Approximate values from a learned model for known or invented materials (not calculations)

| Crystal | Functional | Remark | Result |
|---|---|---|---|
| PbFCl-type NdOCl(001) on top of tetragonal HfO2(001) | ML-r²SCAN+rVV10 with HSE06 band edges | 4f levels left out | barrier height for electrons going from HfO2 to NdOCl 0.5 eV |
| monoclinic B4C(010) on top of rhombohedral RbHoO2(10-14) | ML-r²SCAN+rVV10 with HSE06 band edges | 4f levels left out | barrier height for electrons going from RbHoO2 to B4C 0.9 eV |
| F-43m BP(110) on P4mm BaTiO3(100) | ML-r²SCAN+rVV10 with HSE06 band edges | - | barrier height for electrons going from BaTiO3 to BP 0.7 eV |
| cubic InAs(110) on top of ferroelectric orthorhombic ZrO2(100) | ML-r²SCAN+rVV10 with HSE06 band edges | - | barrier height for electrons going from ZrO2 to InAs -1.9 eV |